La₄O₃N in Pm3̄m, v_La×, in the lanthanum-rich limit by ML-r²SCAN → defect formation enthalpy ΔHf 1.44 eV
KIn₂F₇ in Cmmm, v_In×, in the indium-rich limit by ML-r²SCAN → defect formation enthalpy ΔHf 13.11 eV
Sr2GaMoO6 in P21/c, neutral Sr vacancy, Sr-rich by ML-r²SCAN → defect formation enthalpy ΔHf 5.15 eV
Sr₃NiRuO₆ in C2/c, v_Ni×, in the nickel-rich limit by ML-r2SCAN+U → defect formation enthalpy ΔHf 1.16 eV
LaSnAs in Cmcm, v_As×, in the arsenic-rich limit by ML-r2SCAN+rVV10 → defect formation enthalpy ΔHf 2.03 eV
Bi4AsSe3 in Pm-3m, neutral Se vacancy, Se-rich by ML-r²SCAN → defect formation enthalpy ΔHf 0.83 eV
La₃CoAlS₇ in P6₃, v_Co×, in the cobalt-rich limit by ML-r²SCAN → defect formation enthalpy ΔHf 1.63 eV
AlInCu₂Si₂C₂ in P4/mmm, v_Cu×, in the copper-rich limit by ML-r²SCAN → defect formation enthalpy ΔHf 0.31 eV
Sc3Ag2Zn2 in I4/mmm, neutral Zn vacancy, Zn-rich by ML-r²SCAN → defect formation enthalpy ΔHf 1.53 eV
SiSb₂As₂S₈ in P3₁, v_S×, in the sulfur-rich limit by ML-r2SCAN+rVV10 → defect formation enthalpy ΔHf 1.19 eV
TbAsO4 in P21/c, neutral Tb vacancy, Tb-rich by ML-r²SCAN → defect formation enthalpy ΔHf 16.07 eV
Ti3Co2Si2N3 in Cmm2, neutral N vacancy, N-rich by ML-r²SCAN → defect formation enthalpy ΔHf 2.58 eV